Crystal	Space group	Theory	Result
Ge<sub>3</sub>WN<sub>4</sub> (1-11) surface	P-1, #2	ML-DFT-r2SCAN	work function 4.56 eV
Cs<sub>2</sub>Sn(IO<sub>3</sub>)<sub>6</sub>	R-3, #148	ML-r2SCAN+D4	bulk modulus B 28.5 GPa
Tl<sub>4</sub>Ge<sub>3</sub>Te<sub>2</sub>Rh<sub>2</sub>S<sub>13</sub>	Pnma, #62	ML-DFT-HSE06	estimated bandgap energy 1.77 eV
TlSn<sub>2</sub>Br<sub>5</sub> (101) surface	I4/mcm, #140	ML-r2SCAN+rVV10	surface energy per unit area 0.23 J m-2